Learned estimates of DFT results for real and hypothetical materials (not first-principles results)

[ML-r2SCAN+rVV10 shifted to the HSE06 gap] LuBiOSe2 [P4/nmm]: long-wavelength refractive-index anisotropy = 1.4
[ML-r2SCAN shifted to the HSE06 gap] RaSrCu₂O₄ [P6₃/mmc]: long-wavelength refractive-index anisotropy = 0.4
[ML-r2SCAN shifted to the HSE06 gap] Sr₄CuO₅ [R3̄m]: long-wavelength refractive-index anisotropy = 0.10
[ML-r2SCAN shifted to the HSE06 gap] MgTiO3 [Cmc21]: long-wavelength refractive-index anisotropy = 0.09
[ML-r2SCAN shifted to the HSE06 gap] SrMg₄S₅ [C2/m]: long-wavelength refractive-index anisotropy = 0.009
[ML-r2SCAN+rVV10 shifted to the HSE06 gap] Cs₂ScSeS₂ [C2/m]: long-wavelength refractive-index anisotropy = 0.3
[ML-r2SCAN shifted to the HSE06 gap] Rb₃AgCr₂O₈ [P3̄m1]: long-wavelength refractive-index anisotropy = 0.04
[ML-r2SCAN+rVV10 shifted to the HSE06 gap] C₁₁H₁₁N₃O₆Se [Cc]: long-wavelength refractive-index anisotropy = 0.4
[ML-r2SCAN+rVV10 shifted to the HSE06 gap] CsNbTlTeS₂ [P2₁]: long-wavelength refractive-index anisotropy = 0.4
[ML-r2SCAN+rVV10 shifted to the HSE06 gap] C₁₀H₁₇Se₃O₅ [P1̄]: long-wavelength refractive-index anisotropy = 0.20
[ML-r2SCAN shifted to the HSE06 gap] KRbGa₂As₂O₇ [Imm2]: long-wavelength refractive-index anisotropy = 0.05
[ML-r2SCAN+rVV10 shifted to the HSE06 gap] NaAgCaBr₄ [Imma]: long-wavelength refractive-index anisotropy = 0.020
[ML-r2SCAN+rVV10 shifted to the HSE06 gap] Au₂TlSbSe₄ [P1]: long-wavelength refractive-index anisotropy = 0.3
[ML-r2SCAN+rVV10 shifted to the HSE06 gap] Sr₄Ga₂Te₂PbS₂ [P1]: long-wavelength refractive-index anisotropy = 0.3
[ML-r2SCAN shifted to the HSE06 gap] Ac₂SnMoO₈ [Cmmm]: long-wavelength refractive-index anisotropy = 0.16
[ML-r2SCAN+rVV10 shifted to the HSE06 gap] GaSCl [R3m]: long-wavelength refractive-index anisotropy = 0.09
[ML-r2SCAN shifted to the HSE06 gap] NaTaGeO5 [C2/c]: long-wavelength refractive-index anisotropy = 0.07
[ML-r2SCAN+U shifted to the HSE06 gap] Ta₃CrSi₃Ru₂O₁₅ [C2/c]: long-wavelength refractive-index anisotropy = 0.17
[ML-r2SCAN+rVV10 shifted to the HSE06 gap] C₈H₂₀Cl₄N₂Pb [P2₁/c]: long-wavelength refractive-index anisotropy = 0.03
[ML-r2SCAN+rVV10 shifted to the HSE06 gap] C₁₄H₁₆CuN₈Ti₁₀ [P1̄]: long-wavelength refractive-index anisotropy = 0.3
[ML-r2SCAN shifted to the HSE06 gap] Ag₃YF₆ [P2₁/c]: long-wavelength refractive-index anisotropy = 0.013
[ML-r2SCAN+rVV10 shifted to the HSE06 gap] B₄H₆F₄Li₂N₂O₁₁S₄ [P1̄]: long-wavelength refractive-index anisotropy = 0.09
[ML-r2SCAN shifted to the HSE06 gap] Nb₂NiPtSn₂ [I4̄2d]: long-wavelength refractive-index anisotropy = 0.018
[ML-r2SCAN+U shifted to the HSE06 gap] BaMg3Co3Ni2F18 [Cc]: long-wavelength refractive-index anisotropy = 0.010
[ML-r2SCAN+rVV10 shifted to the HSE06 gap] C₇H₈CuIN₂O₂ [P1̄]: long-wavelength refractive-index anisotropy = 0.4
[ML-r2SCAN+U shifted to the HSE06 gap] Ce3O4F [Cmcm]: long-wavelength refractive-index anisotropy = 0.03
[ML-r2SCAN+U shifted to the HSE06 gap] Na₃Lu₂FeO₆ [C2/m]: long-wavelength refractive-index anisotropy = 0.11
[ML-r2SCAN shifted to the HSE06 gap] In₂AlCrSe₆ [C2/c]: long-wavelength refractive-index anisotropy = 0.11
[ML-r2SCAN+U shifted to the HSE06 gap] EuZrNiBO₆ [C2/c]: long-wavelength refractive-index anisotropy = 0.13
[ML-r2SCAN shifted to the HSE06 gap] LiCuAl₂Ge₄N₈ [P1]: long-wavelength refractive-index anisotropy = 0.024
[ML-r2SCAN+rVV10 shifted to the HSE06 gap] Cs₄Ge₃ [Cmcm]: long-wavelength refractive-index anisotropy = 0.3
[ML-r2SCAN shifted to the HSE06 gap] Ca₃Zn₃Sb₂As₂O₁₆ [P3̄m1]: long-wavelength refractive-index anisotropy = 0.04